# Predictions of a model fitted to DFT for real and hypothetical materials (not simulated directly)

ML-DFT-r2SCAN run on LaErO₃ (space group P3m1, no. 156), neutral missing O atom (v_{O}) (remark: 4f moments left out) finished: total magnetic moment difference (cell with one vacancy minus perfect cell) = 0.003 Bohr magnetons